Estimated by a model fitted to DFT

According to estimated r2SCAN+rVV10, the GeSe(100) [Pnma]/KSnAs(10-10) [P63mc] interface has a W_sep of 0.46 J m⁻².
According to estimated r2SCAN+rVV10, the Cr(110) [Im-3m]/TaSi2(10-10) [P6422] interface has a W_sep of 3.88 J m⁻².
According to estimated r2SCAN+rVV10, the Ga(111) [Cmce]/TiTc(110) [Pm-3m] interface has a W_sep of 3.65 J m⁻².
According to estimated r2SCAN+rVV10, R-3m Ti5Al2C3(0001) on Cmcm LaRh(010) has a W_sep of 2.59 J m⁻².